crystal	space group	method	hole effective mass along the c axis [m0]
orthorhombic Cu₃La₆O₁₆Sr₂Ti	Cmmm, #65	ML-r2SCAN	1.0
orthorhombic Ge₃N₉Y₅	Aea2, #41	ML-r2SCAN	2.0
trigonal ClO₂Rb	P3₁21, #152	ML-r2SCAN	5
hexagonal Ca₅IO₁₂P₃	P6₃/m, #176	ML-r2SCAN	2.2
RbTlCuSnF6	P-1	ML-r2SCAN	6
rhombohedral CeNaP₂S₆	R3, #146	ML-r2SCAN+rVV10	36
orthorhombic Ge₂OSnTe₂	Cmc2₁, #36	ML-r2SCAN+rVV10	0.6
orthorhombic In₁₁Mo₁₂O₄₈Y	Cmmm, #65	ML-r2SCAN+U	4
tetragonal HfS₈Se₂	P4̄n2, #118	ML-r2SCAN+rVV10	2.0
orthorhombic K₄OOs₂S₁₀	Pca2₁, #29	ML-r2SCAN+rVV10	7
trigonal AtO₆PtRa	P312, #149	ML-r2SCAN	14
rhombohedral C₄GaNSi₄	R3m, #160	ML-r2SCAN	3
monoclinic NSe₃Sm₃	Cm, #8	ML-r2SCAN+rVV10	1.0
tetragonal GeHgNa₂Te₄	I4̄2m, #121	ML-r2SCAN+rVV10	0.8
BaAg2PdF6	C2/m	ML-r2SCAN	5
rhombohedral B₂Se₃	R32, #155	ML-r2SCAN	2.7
SiSn2GeTe8	P21	ML-r2SCAN+rVV10	0.8
rhombohedral CdK₂Rb₂Sb₂	R3̄m, #166	ML-r2SCAN+rVV10	2.6
HfP2O7	Pnnm	ML-r2SCAN	5
Ca4TiN4	P42/nmc	ML-r2SCAN+rVV10	4
NaGaNpCl6	P-31c	ML-r2SCAN+U	1.2
tetragonal Br₆Ge₂Si	P4̄2c, #112	ML-r2SCAN+rVV10	2.9
monoclinic Na₂O₁₀SiV₂Zr	Pc, #7	ML-r2SCAN	5
tetragonal F₉K₈O₆Ta₂Tl₃	I4/mmm, #139	ML-r2SCAN	13
orthorhombic CaCrF₅	Immm, #71	ML-r2SCAN+U	10
orthorhombic BaO₄Se	Cmcm, #63	ML-r2SCAN	6
rhombohedral Ca₂MoO₆Sr	R3̄, #148	ML-r2SCAN	4
Rb3K3CdCl8	R-3m	ML-r2SCAN+rVV10	16
La3Te2SF3	R3m	ML-r2SCAN+rVV10	4
monoclinic C₁₄H₁₀N₄O₆	P2₁/c, #14	ML-r2SCAN+rVV10	5
GaTaO4	Pna21	ML-r2SCAN	4
K2CsIr3F12	R-3m	ML-r2SCAN	16